Source of all values: a machine-learned model estimating the named method's output, not calculations or measurements. Some random noise has been added.

The surrogate r²SCAN segregation energy (negative when the best interface site is more stable than a site inside the semiconductor) for an interstitial Cl atom sitting between the Nb3Ge film and the Si(111) surface (remark: an idealized interface) is about -2.5 eV.
Within surrogate r²SCAN, the segregation energy per dopant atom for the Ni_i defect at the interface of PtAl2 on Ge(100) (remark: an idealized interface) comes to -2.4 eV.
Note on the ZrGe (FeB type)/SiGe(110) heterointerface hosting an interstitial Cr atom (remark: an idealized interface): dopant segregation energy (positive if the dopant prefers the semiconductor interior to every interface site) with surrogate r²SCAN is -2.2 eV.
Estimated binding energy of the complex for neutral defects (isolated defects minus complex) for a substitutional tellurium atom paired with an interstitial zinc atom (Te$_{\mathrm{Si}}$–Zn$_{\mathrm{i}}$) in diamond cubic Si (surrogate HSE): 0.5 eV.
The table lists the surrogate r²SCAN work of separation for the Ir(111)/KCl(001) (rock salt structure) junction incorporating C at 5.1 atoms per nm² (remark: not checked against measurements) as 0.03 J/m².
This section concerns the RuB2/Ge(100) heterointerface hosting interstitial Cu (remark: an idealized interface), whose segregation energy (negative when the best interface site is more stable than a site inside the semiconductor) in surrogate r²SCAN is -1.8 eV.
As for AlF3(01-12) (rhombohedral trifluoride structure) covered first with N at a coverage of 1/3 ML and then with Au(001) (remark: not checked against measurements), the relaxed separation energy per unit area with surrogate r²SCAN comes out at 0.0 J/m².
